crystal & symmetry & system & method & remark & result \\
\hline
PbO & Pbcm & Bi on Pb's site, in the growth that favours it most & ML-r²SCAN+rVV10 with HSE06 band edges & further charges may be stable & formation energy (E_F = E_g/2) -0.29 eV \\
Ag2In2SeS3 & C2 & P on S's site, in the growth that favours it most & ML-r²SCAN+rVV10 with HSE06 band edges & further charges may be stable & formation energy (E_F = E_g/2) 1.31 eV \\
Al1 As2 K3 & No. 2 & Tm-on-K substitution, under the most favorable growth conditions for the defect & ML-r²SCAN+rVV10 with HSE06 band edges & further charges may be stable & formation energy (E_F = E_g/2) 1.16 eV \\
Cd4MgS5 & #119 & vacant Cd site (Va_Cd), growth conditions giving the lowest defect formation energy & ML-r²SCAN+rVV10 with HSE06 band edges & further charges may be stable & formation energy (E_F = E_g/2) 2.24 eV \\
W3MgO8 & #10 & Cl atom occupying an O lattice site (Cl_O), growth conditions giving the lowest defect formation energy & ML-r²SCAN with HSE06 band edges & further charges may be stable & formation energy (E_F = E_g/2) 1.95 eV \\
CaThAs2O8 & #119 & Cl atom occupying an O lattice site (Cl_O), growth conditions giving the lowest defect formation energy & ML-r²SCAN with HSE06 band edges & further charges may be stable & formation energy (E_F = E_g/2) 1.99 eV \\
Au6Rb3CsS5 & #157 & Eu atom occupying a Rb lattice site (Eu_Rb), growth conditions giving the lowest defect formation energy & ML-r²SCAN+rVV10 with HSE06 band edges & further charges may be stable & formation energy (E_F = E_g/2) 0.95 eV \\
NbBaF7 & #205 & La atom occupying a Ba lattice site (La_Ba), growth conditions giving the lowest defect formation energy & ML-r²SCAN with HSE06 band edges & further charges may be stable & formation energy (E_F = E_g/2) -1.76 eV \\
Pt2SnS6 & C2/m & F on S's site, in the growth that favours it most & ML-r²SCAN+rVV10 with HSE06 band edges & further charges may be stable & formation energy (E_F = E_g/2) 1.03 eV \\
MgCu2SiTe2Se2 & #42 & vacant Te site (Va_Te), growth conditions giving the lowest defect formation energy & ML-r²SCAN+rVV10 with HSE06 band edges & further charges may be stable & formation energy (E_F = E_g/2) 2.17 eV \\
BeO (beryllium oxide) & #136 & Te atom occupying an O lattice site (Te_O), growth conditions giving the lowest defect formation energy & ML-r²SCAN with HSE06 band edges & further charges may be stable & formation energy (E_F = E_g/2) 5.74 eV \\
Mg2Si2SbP3 & #5 & Sc atom occupying a Si lattice site (Sc_Si), growth conditions giving the lowest defect formation energy & ML-r²SCAN with HSE06 band edges & further charges may be stable & formation energy (E_F = E_g/2) 2.28 eV \\
GaIn3O6 & #148 & H at an interstitial site (H_i) & an ML model of the study of a defect (r²SCAN, against HSE06's band edges) & further charges may be stable & E_form (mid-gap Fermi level, growth conditions favoring the defect) -0.27 eV \\
Sn2BeMgAs4 & #82 & Ge atom occupying an As lattice site (Ge_As) & an ML model of the study of a defect (r²SCAN+rVV10, against HSE06's band edges) & further charges may be stable & E_form (mid-gap Fermi level, growth conditions favoring the defect) 1.05 eV \\
Nb2InPrO8 & #218 & In on the Nb site (In_Nb), growth conditions giving the lowest defect formation energy & ML-r²SCAN with HSE06 band edges & further charges may be stable & formation energy (E_F = E_g/2) 0.95 eV \\
Sn2TiO4 & #135 & Nb atom occupying a Ti lattice site (Nb_Ti), growth conditions giving the lowest defect formation energy & ML-r²SCAN with HSE06 band edges & further charges may be stable & formation energy (E_F = E_g/2) 0.68 eV \\